Output of a DFT surrogate for materials that may not exist (not calculations).

Within ML-r2SCAN, a crystalline W₃CdN₄ gate electrode on a-ZrO₂, with 2 interfacial O atoms per nm² (remark: a learned potential made the glass) is found to have a rigid work of separation of 3.12 J/m2.